Output of a DFT surrogate for known or invented materials (not first-principles results).

When non-crystalline Zn34.8Lu8.8Ge2.8O53.6 is calculated with ML-r2SCAN+rVV10 (remark: a learned potential made the glass), the formation energy is -2.03 eV/atom. We ran ML-r2SCAN+rVV10 on non-crystalline Ge18.1Mg10.4W6.2O65.3 (remark: a learned potential made the glass) and found that its formation energy is -2.13 eV/atom.